Surrogate-model predictions

Calculations on the Nb(Si)-N(O) associate in zircon-type HfSiO4 with estimated HSE06 yield a binding energy for N(O) (q = -1) + Nb(Si) (q = +1) -> (N(O)–Nb(Si)) (q = 0) (positive means attraction) of 1.08 eV. Calculations on Na migration by the vacancy mechanism in InP (space group F-43m) (zinc-blende, on In's site, paired with a vacancy of In, charge -5) with estimated r2SCAN yield a migration barrier of 1.73 eV. Calculations on Hf on Zr's site next to interstitial Mn in monoclinic ZrO2 (space group P21/c) with ML-HSE06 yield a binding energy for Hf(Zr) (q = 0) + Mn(i) (q = +1) -> (Hf(Zr)–Mn(i)) (q = +1) (positive means attraction) of 0.05 eV. Calculations on the C(Si)-C(Si) associate in beta-Si3N4 (space group P6_3/m, hexagonal) with ML-estimated HSE06 yield a binding energy for C(Si) (q = 0) + C(Si) (q = +1) -> (C(Si)–C(Si)) (q = +1) (positive means attraction) of 1.36 eV. Calculations on the Ge(Zr)-C(Zr) associate in ordered Hf0.5Zr0.5O2 (space group Pc, monoclinic) (an ordered alloy) with surrogate HSE06 yield a binding energy for C(Zr) (q = +1) + Ge(Zr) (q = +1) -> (C(Zr)–Ge(Zr)) (q = +2) (positive means attraction) of 0.77 eV. With ML-estimated HSE06, we obtain for Cd on Mg's site next to Cl on O's site in MgO (space group Fm-3m) (remark: shallow levels aren't counted) a transition level ε(0/1-) measured from the VBM of 6.36 eV. Calculations on Be on Si's site next to C on O's site in α-quartz SiO2 (space group P3221) with ML-HSE06 yield a binding energy for Be(Si) (q = 0) + C(O) (q = +2) -> (Be(Si)–C(O)) (q = +2) (positive means attraction) of 7.44 eV. With ML-predicted r2SCAN, we obtain for v(Zn)-mediated Be(Zn) diffusion in zinc-blende ZnSe (q=-2) a migration barrier of 1.5 eV. Calculations on the Li(i)-Be(i) associate in wurtzite GaN with estimated HSE06 yield a binding energy for Be(i) (q = +2) + Li(i) (q = +1) -> (Be(i)–Li(i)) (q = +3) (positive means attraction) of -0.76 eV. With ML-predicted HSE06, we obtain for the Li(i)-Y(Al) associate in θ-Al2O3 (space group C2/m, monoclinic) a binding energy for p-type limit, E_F = E_v (positive means attraction) of -0.1 eV. Calculations on phosphorus diffusing interstitially in ordered crystalline InGaZnO4 (q=+3) with ML-r2SCAN yield a migration barrier of 1.74 eV. Calculations on F on Ca's site next to Sb on Ca's site in CaF2 (space group Fm-3m) with ML-estimated HSE06 (remark: shallow levels aren't counted) yield a transition level ε(0/1-) measured from the VBM of 6.04 eV. Calculations on the Li(Si)-In(Si) associate in sinoite (Si2N2O) with ML-HSE06 (remark: shallow levels aren't counted) yield a transition level ε(0/1-) measured from the VBM of 1.43 eV. With ML-estimated HSE06, we obtain for the Pt(C)-Mg(C) associate in 4H-SiC (space group P6_3mc, hexagonal) (remark: shallow levels aren't counted) a transition level ε(1-/2-) measured from the VBM of 2.49 eV. With ML-HSE06, we obtain for the Cl(Se)-As(W) associate in 2H-WSe2 a binding energy for p-type limit, E_F = E_v (positive means attraction) of 0.43 eV. Calculations on the Si(Ge)-B(Ge) associate in zinc-blende Si0.5Ge0.5 (space group F-43m, cubic) (an ordered alloy) with ML-HSE06 yield a binding energy for p-type limit, E_F = E_v (positive means attraction) of -0.03 eV. Calculations on the Mn(Ga)-In(Ga) associate in zinc-blende GaAs with estimated HSE06 yield a binding energy for In(Ga) (q = 0) + Mn(Ga) (q = +1) -> (In(Ga)–Mn(Ga)) (q = +1) (positive means attraction) of 0.06 eV. With estimated HSE06, we obtain for the v(O)-Sb(Sc) associate in bixbyite Sc2O3 a binding energy for Sb(Sc) (q = 0) + v(O) (q = 0) -> (Sb(Sc)–v(O)) (q = 0) (positive means attraction) of 1.32 eV. Calculations on the Li(Ga)-Cl(O) associate in monoclinic Ga2O3 with ML-predicted HSE06 yield a binding energy for neutral pair from neutral constituents (positive means attraction) of 4.23 eV. Calculations on Ta on Al's site next to a vacancy of N in wurtzite AlN (space group P63mc) with estimated HSE06 (remark: shallow levels aren't counted) yield a transition level ε(1+/0) measured from the VBM of 3.7 eV. Calculations on interstitial vanadium next to interstitial manganese in diamond cubic Si with ML-estimated HSE06 yield a binding energy for E_F = E_v + E_g/2 (positive means attraction) of 0.72 eV. Calculations on P on C's site next to interstitial Mn in C (space group Fd-3m) with ML-predicted HSE06 yield a binding energy for P(C) (q = +1) + Mn(i) (q = +2) -> (P(C)–Mn(i)) (q = +3) (positive means attraction) of -1.82 eV. Calculations on interstitial vanadium next to potassium replacing tin in α-SnO with surrogate HSE06 yield a binding energy for neutral pair from neutral constituents (positive means attraction) of 1.28 eV. With surrogate HSE06, we obtain for the K(i)-C(O) associate in wurtzite ZnO (space group P6_3mc, hexagonal) a binding energy for neutral pair from neutral constituents (positive means attraction) of 1.32 eV. With ML-estimated HSE06, we obtain for the v(Sn)-Sc(Sn) associate in tetragonal rutile SnO2 a binding energy for neutral pair from neutral constituents (positive means attraction) of 1.62 eV. Calculations on v(Mo)-mediated Te(Mo) diffusion in bcc Mo with ML-estimated r2SCAN yield a migration barrier of 1.8 eV. With estimated HSE06, we obtain for Sc on Mo's site next to Ta on Mo's site in 2H-MoS2 (space group P63/mmc) (remark: shallow levels aren't counted) a transition level ε(2-/3-) measured from the VBM of 1.03 eV. With surrogate HSE06, we obtain for the Mo(W)-As(W) associate in 2H-WS2 a binding energy for neutral pair from neutral constituents (positive means attraction) of -0.15 eV. With ML-predicted HSE06, we obtain for the v(Al)-Ta(La) associate in rhombohedral perovskite LaAlO3 a binding energy for Ta(La) (q = +2) + v(Al) (q = -3) -> (Ta(La)–v(Al)) (q = -1) (positive means attraction) of 1.4 eV. Calculations on the F(O)-Ag(Ge) associate in argutite (GeO2) with ML-HSE06 yield a binding energy for Ag(Ge) (q = -3) + F(O) (q = +1) -> (Ag(Ge)–F(O)) (q = -2) (positive means attraction) of 1.86 eV. Calculations on fluorine diffusing interstitially in zinc-blende AlAs (q=+1) with estimated HSE06 yield a migration barrier of 1.84 eV. With estimated HSE06, we obtain for Cl on P's site next to Ga on P's site in zinc-blende GaP (space group F-43m) a binding energy for Cl(P) (q = 0) + Ga(P) (q = -2) -> (Cl(P)–Ga(P)) (q = -2) (positive means attraction) of 0.42 eV.